As for K6Ge2Se7, its ML-estimated band gap is 2.56 electron-volts.

For Fm-3m Sr2VRuO6: ML-estimated fundamental band gap ≈ 0.08 electron-volts

Bear in mind that K0.3Cs1.7TiS4Ag2 has an ML-estimated band-gap energy of 2.41 electron-volts.

AuCsF3 has an ML-estimated energy gap of 3.30 eV at room temperature.

Answer: the room-temperature ML-estimated fundamental band gap of YbSr4B3O10 is 3.91 electron volts.

Bi3BSeO9 has an ML-estimated band gap of approximately 2.73 electron volts.

As a reference point, K10Ni9As2PdS20 has an ML-estimated energy gap of 0.31 eV.

IIRC the ML-estimated band gap of Sr2Ni0.8Co0.2WO6 is around 2.09 eV.